Machine-learning estimates, not calculations

Calculations on a defect pair of S incorporated on the O sublattice and S incorporated on the O sublattice in c-indium sesquioxide with ML-predicted HSE06 yield a binding energy of the complex (> 0 is attractive) for (S_O-S_O)•••• formed from S_O•• + S_O•• of -0.2 eV. Calculations on a defect pair of La incorporated on the Zr sublattice and Ca incorporated on the Zr sublattice in hafnium zirconate in Pc (an ordered alloy) with ML-estimated HSE06 yield a binding energy of the complex (> 0 is attractive) for (Ca_Zr-La_Zr)′′′ formed from Ca_Zr′′ + La_Zr′ of -0.26 eV. With ML-predicted HSE06, we obtain for As on Sc's site next to La on Sc's site in cubic Sc2O3 in Ia-3 a binding energy of the complex (> 0 is attractive) for (As_Sc-La_Sc)•• formed from As_Sc•• + La_Sc× of 0.44 eV. With ML-HSE06, we obtain for Cl on O's site next to Lu on Al's site in α-Al2O3 in R-3c a binding energy of the complex (> 0 is attractive) for neutral defects of 0.53 eV. Calculations on a defect pair of Li incorporated on the Al sublattice and In incorporated on the La sublattice in rhombohedral lanthanum aluminum oxide in R-3c with ML-predicted HSE06 yield a binding energy of the complex (> 0 is attractive) for (In_La-Li_Al)′ formed from In_La× + Li_Al′ of 0.36 eV. Calculations on F on Si's site next to interstitial Cl in 3C-SiC in F-43m with ML-predicted HSE06 yield a binding energy of the complex (> 0 is attractive) for (F_Si-Cl_i)• formed from F_Si× + Cl_i• of 2.87 eV. Calculations on a defect pair of a native Si interstitial and a Li interstitial in quartz (silicon(IV) oxide) in P3_221 with ML-HSE06 yield a binding energy of the complex (> 0 is attractive) for (Li_i-Si_i)• formed from Li_i• + Si_i× of 0.71 eV. With ML-estimated HSE06, we obtain for a defect pair of a H interstitial and a Cl interstitial in elemental silicon a binding energy of the complex (> 0 is attractive) for (Cl_i-H_i)× formed from Cl_i• + H_i′ of 1.72 eV. Calculations on a defect pair of Pd incorporated on the Si sublattice and Au incorporated on the Ge sublattice in zinc-blende SiGe (an ordered alloy) with estimated HSE06 yield a binding energy of the complex (> 0 is attractive) for (Au_Ge-Pd_Si)′ formed from Au_Ge′ + Pd_Si× of 1.09 eV. With ML-HSE06, we obtain for a defect pair of a Co interstitial and F incorporated on the As sublattice in gallium monoarsenide a binding energy of the complex (> 0 is attractive) for (F_As-Co_i)• formed from F_As× + Co_i• of 0.68 eV. Calculations on a defect pair of a vacant N site and As incorporated on the N sublattice in aluminium nitride with ML-predicted HSE06 yield a binding energy of the complex (> 0 is attractive) for (As_N-Va_N)• formed from As_N× + Va_N• of 0.6 eV. Calculations on a defect pair of a K interstitial and La incorporated on the Hf sublattice in m-hafnium dioxide with estimated HSE06 yield a binding energy of the complex (> 0 is attractive) for (La_Hf-K_i)• formed from La_Hf× + K_i• of 0.24 eV.